Formula	Symmetry	Case	Functional	Remark	Result
Ni4Ir2In2C	P4/mmm	(104) surface	ML-r²SCAN	-	vacuum work function 4.82 eV
BaLa2GeSe2	P-3m1	(0001) surface	ML-r2SCAN+rVV10	-	vacuum work function 1.73 eV
non-crystalline indium-germanium-tellurium (45 at.% In, 37 at.% Ge and 18 at.% Te)	-	-	ML-r2SCAN+rVV10	a learned potential made the glass	gravimetric density 6.10 g/cc
non-crystalline W18.5Ca10.2B2.2O69.1	-	-	ML-r2SCAN with HSE06's shift	a learned potential made the glass; this method failed a lab check	estimated Tauc gap energy E_T 4.52 eV
Cs3Np3H7C5N15	P2_1	-	ML-r²SCAN	-	electron effective mass 15.5 mₑ
AgInZrTe4	I-4	-	ML-r2SCAN+rVV10	without LO-TO splitting	highest-frequency Γ mode without LO–TO splitting 216 1/cm
La8ZnIn2	C2/m	(100) surface	ML-r²SCAN	-	specific surface energy 0.81 J/m²
MgTaO3	P-1	(001) surface	ML-r2SCAN+rVV10	-	valence band maximum below the vacuum level 3.58 eV
CdSe0.125Te0.875/Hg0.375Cd0.625S0.3125Te0.6875 on CdTe(001)	-	-	ML-HSE06 + SOC	this method failed a lab check	E_v(first layer) - E_v(second layer) -0.12 eV
La3In/Ge (100) metal-semiconductor junction	-	-	ML-r2SCAN with HSE06 band edges	this method failed a lab check	barrier height Φ_Bn 0.24 eV
Cu2AsTeSe2	P4/mmm	-	ML-r²SCAN	-	G 21.6 GPa
CuAu(101) on PbWO4(001) (scheelite structure)	-	-	ML-r2SCAN+rVV10 with HSE06 band edges	-	barrier height Φ_Bn 1.54 eV
In2Cu3NiHg2Se8	I-42m	-	ML-r2SCAN+rVV10	-	formation energy from the elements -0.35 eV per atom
ScAl3C	Pm-3m	(110) surface	ML-r²SCAN	-	specific surface energy 1.33 J/m²
non-crystalline Ge29.8Sr5.3O64.9	-	-	ML-r²SCAN	a learned potential made the glass	estimated electronic band gap taking tail states into account 3.46 eV
monoclinic ZnAs2	-	silicon replacing arsenic	ML-HSE06	further charges may be stable	charge-state transition level (1−/0) referenced to the VBM 0.06 eV
Bi3NbO7	Cmcm	(110) surface	ML-r²SCAN	-	specific surface energy 0.50 J/m²
NbSe3 (001) on a ZrOS (110) substrate	-	-	ML-r2SCAN+rVV10 with HSE06 band edges	this method failed a lab check	barrier height Φ_Bn 1.67 eV
Au	Fm-3m	dilute Al solute	ML-r²SCAN	-	impurity solution energy relative to its pure element -0.82 eV
Ga2Si3B4N15	Pm	(10-2) surface	ML-r²SCAN	-	specific surface energy 1.04 J/m²
Fe2SiS4	P-42m	-	ML-r2SCAN+rVV10	without LO-TO splitting	highest-frequency Γ mode without LO–TO splitting 509 1/cm
Y7SiGe4RuPt3	Pmmm	-	ML-r²SCAN	-	plasma frequency 2.79 eV
Pd(001) on Ni2Si(100) (Co2Si structure)	-	-	ML-r2SCAN+rVV10	this method failed a lab check	interfacial work of separation 3.82 J/m²
LaNi3 on diamond(001)	-	-	ML-r²SCAN	-	interface energy E_int 3.20 J/m²
ReIr on amorphous HfO2	-	-	ML-r²SCAN	a learned potential made the glass; this method failed a lab check	effective workfunction Φ_eff 4.48 eV
Cmcm Y3Ge4(001) on Cmcm InBr(010), fit 2	-	-	ML-r2SCAN+rVV10 with HSE06 band edges	this method failed a lab check	barrier height Φ_Bn 0.35 eV
HfZr3	P6_3/mmc	(10-13) surface	ML-r²SCAN	-	vacuum work function 3.64 eV
AgGeTe3	C2/m	-	ML-r2SCAN+rVV10	-	estimated bandgap energy 0.00 eV
Mn2P2O7	C2/m	(010) surface, from the bulk band edges	ML-HSE06	-	valence band maximum below the vacuum level 6.52 eV
LaPt2/GaN (000-1) metal-semiconductor junction	-	-	ML-r2SCAN with HSE06 band edges	this method failed a lab check	barrier height Φ_Bn 1.81 eV
SnB4O7	Pmn21	B vacancy	ML-HSE06	further charges may be stable	charge-state transition level (0/1+) referenced to the VBM 0.30 eV
Er3NiAs2	Immm	-	ML-r²SCAN	-	room-temperature resistivity 54 micro-ohm cm